Output of a DFT surrogate for materials that may not exist (not calculations)

* GaAs₁₋ₓSbₓ (x = 0.4375)/GaAs₁₋ₓPₓ (x = 0.375) heterojunction grown on Ge(110): ML-HSE06 with spin–orbit coupling (remark: this method failed a lab check) electron barrier from the first layer into the second 0.1 eV
* InₓAl₁₋ₓAs (x = 0.75)/AlAs₁₋ₓSbₓ (x = 0.625) heterojunction grown on InP(001): ML-HSE06 with spin–orbit coupling (remark: this method failed a lab check) electron barrier from the first layer into the second 0.7 eV
* ZnSe/In₀.₅Ga₀.₅As₀.₀₆₂₅P₀.₉₃₇₅ heterojunction grown on AlAs(001): ML-HSE06 with spin–orbit coupling (remark: this method failed a lab check) electron barrier from the first layer into the second 0.0 eV
* Zn0.3125Cd0.6875Se/GaSb on InP(110): ML-HSE06 with spin–orbit coupling (remark: this method failed a lab check) electron barrier from the first layer into the second 0.6 eV
* GaAs₁₋ₓSbₓ (x = 0.875)/InₓAl₁₋ₓAs (x = 0.3125) heterojunction grown on GaAs(001): ML-HSE06 with spin–orbit coupling (remark: this method failed a lab check) electron barrier from the first layer into the second 0.0 eV
* GaAs₁₋ₓSbₓ (x = 0.5625)/In₀.₅₆₂₅Al₀.₄₃₇₅As₀.₆₂₅P₀.₃₇₅ heterojunction grown on InP(001): ML-HSE06 with spin–orbit coupling (remark: this method failed a lab check) electron barrier from the first layer into the second 0.1 eV
* Hg₀.₁₂₅Cd₀.₈₇₅S₀.₆₂₅Se₀.₃₇₅/MgSe₁₋ₓTeₓ (x = 0.3125) heterojunction grown on InP(001): ML-HSE06 with spin–orbit coupling (remark: this method failed a lab check) electron barrier from the first layer into the second 1.5 eV
* Al₀.₆₂₅Ga₀.₃₇₅As₀.₈₇₅P₀.₁₂₅/InₓGa₁₋ₓAs (x = 0.4375) heterojunction grown on GaAs(110): ML-HSE06 with spin–orbit coupling (remark: this method failed a lab check) electron barrier from the first layer into the second -0.5 eV